Estimated by a model fitted to DFT

Within estimated r2SCAN+rVV10, Im-3m Cr (100)/I4/mmm BaO2 (001) (remark: this method failed a lab check: work of separation) is found to have a work of separation per unit area of 4.54 J m-2.